Estimates, from a fitted model

# ML-estimated band gap [eV]; ML-estimated Debye temperature [K]; ML-estimated thermal conductivity [W/m·K]
Ba2 K3 S10 Sb2 Yb1: 1.87 210 0.83
B2 Ba1 Li4 O6: 6.37 450 2.13
aluminum copper silver selenide (AlCu0.96Ag0.04Se2): 2.68 270 2.36
Ag8 Se6 Si1: 1.09 150 0.247
NaBeB3Se0.1S5.9: 3.43 300 3.02
MgO0.26Se0.74 (F-43m): 4.02 360 4.21
zinc barium oxide (Zn3BaO4): 3.51 370 2.95
scandium indium oxide (ScInO3): 4.06 510 13.5